# Output of a DFT surrogate for known or invented materials (not calculations)

When Li5Cd2BiI4Cl8 (P1) is calculated with ML-r2SCAN+rVV10, averaged at 300 K, the mean hole mass is 2.22 mₑ.

We ran ML-DFT-r2SCAN on KTlInAlTe4 (P4/nbm) and found that its electronic permittivity by r2SCAN is 8.1.

We ran ML-RPBE on the (0001) surface of Zr2CSe (P63/mmc) and found that its adsorption energy of N by RPBE is -1.20 eV.

We ran ML-DFT-r2SCAN on Pb3P4O13 (P1) and found that its shear modulus is 25.1 GPa.

We ran ML-r2SCAN+rVV10 on the (121) surface of LaInSeS2 (Pnma) and found that its ionization potential is 5.84 eV.

When SrMgCdP2 (Cm) is calculated with ML-DFT-r2SCAN, the static permittivity is 16.2.

When YThSn2 (Cmcm) is calculated with ML-DFT-r2SCAN, the shear modulus is 35.8 GPa.

When bilayer AgSe2Cl is calculated with ML-r2SCAN+rVV10 (remark: this method failed a lab check), the work of separation is 0.304 J/m².

When interstitial H (H_{i}) in silicon dioxide (P3_221) is calculated with an ML model of the study of a defect (r2SCAN, against HSE06's band edges) (remark: further charges may be stable), the defect's formation energy in mid-gap, under the growth that favours it is 1.90 eV.

We ran ML-DFT-r2SCAN on ZnRh12In3 (P4/mmm) and found that its plasma frequency is 4.37 eV.

We ran ML-DFT-r2SCAN on ordered Sr0.75Ca0.25Mg2 (F-43m) and found that its energy of formation is -0.08 eV per atom.

We ran ML-HSE06+SOC on In0.25Al0.375Ga0.375As/Zn0.4375Cd0.0625Mg0.5S0.25Se0.5Te0.25 on GaAs(110) (remark: this method failed a lab check) and found that its electron barrier from the first layer into the second is 0.04 eV.

We ran ML-DFT-r2SCAN on Y2Rh3Sb (R-3m) and found that its energy of formation is -0.89 eV per atom.

We ran ML-DFT-r2SCAN on a Ni3Au4(110) slab (Immm) and found that its work function is 5.04 eV.

We ran ML-DFT-r2SCAN on Ni3AlB2 (C2/m) and found that its bulk modulus is 221 GPa.

We ran ML-DFT-r2SCAN on a V4Ta3Tc(021) slab (Pmmm) and found that its work function is 4.07 eV.